Estimated by a model fitted to DFT

P63/mmc Mg(10-11) on I4/m Nb5Te4(110)
functional: surrogate r2SCAN+rVV10
W_sep: 0.93 J m-2

I4/mcm Ta2Ni(110) covered by R32 Ni3Se2(10-11)
functional: surrogate r2SCAN+rVV10
W_sep: 3.61 J m-2

Ni(111) on Si-ended V3Si(111) (A15 structure)
functional: surrogate r2SCAN+rVV10
remark: this method has passed no lab check, and failed one on pairs that react
W_sep: 4.38 J m-2

C2/m As2Te3(100) covered by P-6m2 TaN(10-10)
functional: surrogate r2SCAN+rVV10
remark: this method failed a lab check: work of separation
W_sep: 0.32 J m-2

Pm-3m ZrRu(111) covered by P63/mcm Nb5N6(0001)
functional: surrogate r2SCAN+rVV10
W_sep: 3.4 J m-2

Ni(111) coating on Sr-terminated SrMoO3(001)
functional: surrogate r2SCAN+rVV10
remark: this method has passed no lab check, and failed one on pairs that react
W_sep: 1.51 J m-2

P-62m Pt2Ge(10-10) covered by I4/mcm CuAl2(101)
functional: surrogate r2SCAN+rVV10
W_sep: 3.47 J m-2

Pm-3m TlCl(110) covered by I4/mmm Ba2ZrO4(001)
functional: surrogate r2SCAN+rVV10
W_sep: 0.53 J m-2

Cmcm BaZnOS(110) covered by P-6m2 ZrTe(11-20)
functional: surrogate r2SCAN+rVV10
remark: this method failed a lab check: work of separation
W_sep: 2.09 J m-2

R-3m TlErS2(0001) covered by F-43m BeS(111)A
functional: surrogate r2SCAN+rVV10
W_sep: 0.26 J m-2

R-3m AgInO2(11-20) covered by F-43m BP(110)
functional: surrogate r2SCAN+rVV10
W_sep: 1.74 J m-2

C2/c Ba2ZnO3(001) on P63mc GaN(10-10)
functional: surrogate r2SCAN+rVV10
W_sep: 1.78 J m-2

R-3c InF3(0001) covered by Fm-3m Pt(111)
functional: surrogate r2SCAN+rVV10
remark: this method failed a lab check: work of separation
W_sep: 0.67 J m-2

Pm-3m YMg(100) covered by Fm-3m Co2FeAl(110)
functional: surrogate r2SCAN+rVV10
W_sep: 3.12 J m-2

R-3m LaCuO2(01-12) covered by P63/mmc Er(10-11)
functional: surrogate r2SCAN+rVV10
remark: this method failed a lab check: work of separation
W_sep: 2.07 J m-2

Fm-3m LiF(100) covered by Im-3m Nb(110)
functional: surrogate r2SCAN+rVV10
remark: this method failed a lab check: work of separation
W_sep: 0.48 J m-2